Task: estimate the ML-DFT (r2SCAN) result for the TaMnSb (10-12) surface in P-3m1, No. 164.
Answer: surface formation energy 1.10 J/m2

Q: What does ML-DFT (r2SCAN) give for the (11-21) surface of W6Mo2FeBe3 in P-3m1?
A: The surface formation energy is 3.21 J/m2.

Task: estimate the ML-r²SCAN+D4 result for the ZnAl2P2S (110) surface in Imm2, No. 44.
Answer: surface formation energy 0.88 J/m2

Q: What does ML-DFT (r2SCAN) give for the Cu4GeS4 (101) surface in P21/c, No. 14?
A: The surface formation energy is 0.31 J/m2.

Task: estimate the ML-DFT (r2SCAN) result for the Re5SiSn2 (112) surface in I4/mcm, No. 140.
Answer: surface formation energy 1.45 J/m2

Task: estimate the ML-DFT (r2SCAN) result for the (100) surface of BaInB3 in I4mm.
Answer: surface formation energy 0.64 J/m2

Task: estimate the ML-DFT (r2SCAN) result for the Zn2Fe3PdAu2 (104) surface in P4/mmm, No. 123.
Answer: surface formation energy 1.35 J/m2

Task: estimate the ML-DFT (r2SCAN) result for the K6LaSb3 (031) surface in Immm, No. 71.
Answer: surface formation energy 0.28 J/m2

Q: What does ML-DFT (r2SCAN) give for the Ac3O4At (001) surface in P4/mmm, No. 123?
A: The surface formation energy is 0.32 J/m2.

Q: What does ML-DFT (r2SCAN) give for the SiSn2 (101) surface in C2/m, No. 12?
A: The surface formation energy is 0.69 J/m2.

Q: What does ML-DFT (r2SCAN) give for the NaCu2 (110) surface in Fd-3m, No. 227?
A: The surface formation energy is 0.94 J/m2.

Task: estimate the ML-DFT (r2SCAN) result for the Nb14WRh (110) surface in Cmmm, No. 65.
Answer: surface formation energy 2.62 J/m2

Q: What does ML-DFT (r2SCAN) give for the Au2Mg3 (001) surface in Cmcm, No. 63?
A: The surface formation energy is 0.94 J/m2.

Task: estimate the ML-r²SCAN+rVV10 result for the Nb3S (221) surface in Pm-3n, No. 223.
Answer: surface formation energy 2.18 J/m2

Task: estimate the ML-DFT (r2SCAN) result for the Sc6Ru2Tl (010) surface in Immm, No. 71.
Answer: surface formation energy 1.29 J/m2

Q: What does ML-DFT (r2SCAN) give for the Sc4Ti3O12 (001) surface in P-1, No. 2?
A: The surface formation energy is 1.10 J/m2.